Machine-learning estimates, not calculations

The Ca_Al-C_i pair in wurtzite AlN was studied in ML-HSE06 (remark: shallow levels aren't counted), where its transition level above valence band (-1/-2) equals 4.19 eV.